Surrogate-model predictions

With ML-predicted r2SCAN+rVV10, we obtain for Cmcm VB(111) with a Fm-3m Cu(100) overlayer a work of separation (WoS) of 3.86 J m-2. Calculations on P21/c SrBiO3(011) with a Pnma GeSe(100) overlayer with ML-predicted r2SCAN+rVV10 yield a work of separation (WoS) of 0.55 J m-2. Calculations on Im-3m Cs(100) with a Pm-3m TmTl(111) overlayer with ML-predicted r2SCAN+rVV10 yield a work of separation (WoS) of 0.84 J m-2. With ML-predicted r2SCAN+rVV10, we obtain for Fm-3m Cs2TeCl6(110) with a Pnma Ru2Si(010) overlayer (remark: this method failed a lab check: work of separation) a work of separation (WoS) of 0.76 J m-2. With ML-predicted r2SCAN+rVV10, we obtain for R-3m BaGeF6(01-12) with a Pm-3m KMgF3(100) overlayer a work of separation (WoS) of 0.55 J m-2. Calculations on I4mm BaSrTi2O6(100) [perovskite (110)] with a P63/mmc LiO(11-20) overlayer with ML-predicted r2SCAN+rVV10 yield a work of separation (WoS) of 1.85 J m-2. With ML-predicted r2SCAN+rVV10, we obtain for P-3m1 ThCu2P2(0001) on C2/c LaNbO4(22-1) a work of separation (WoS) of 0.84 J m-2. Calculations on R-3 SbI3(0001) on P4/nmm SrTiN2(001) with ML-predicted r2SCAN+rVV10 yield a work of separation (WoS) of 0.53 J m-2. Calculations on I4/mmm Ba2ZnN2(101) with a Pnma ZrPtGe(001) overlayer with ML-predicted r2SCAN+rVV10 (remark: this method failed a lab check: work of separation) yield a work of separation (WoS) of 2.05 J m-2. With ML-predicted r2SCAN+rVV10, we obtain for I4/mmm MoSi2(110) with a Pm-3m ZrRu(100) overlayer a work of separation (WoS) of 4.6 J m-2. With ML-predicted r2SCAN+rVV10, we obtain for P3121 IrGe4(0001) with a P213 CoSi(111) overlayer a work of separation (WoS) of 3.79 J m-2. With ML-predicted r2SCAN+rVV10, we obtain for R-3m PdCoO2(01-12) on P-1 Nb2Se9(010) (remark: this method failed a lab check: work of separation) a work of separation (WoS) of 0.94 J m-2.